Estimates, from a fitted model

Columns: ML-estimated enthalpy of formation [eV/atom]; ML-estimated Debye temperature [K]; ML-estimated highest Raman-active frequency [cm⁻¹]; ML-estimated hardness [GPa]
GaFe0.1Ru0.9 is -0.34 394 258 4.9
H2O5PbS (#15) is -1.36 267 2568 1.5
Co5Zr is -0.21 390 315 4.8
Cr8N is -0.08 547 654 9
ordered K0.5Na1.5Se is -1.26 255 184 0.65
AsCo3 is -0.14 354 305 5.1
KReSe4 is -0.55 139 311 1.2
InN4As1.4Br4.6 is -0.09 139 1287 0.8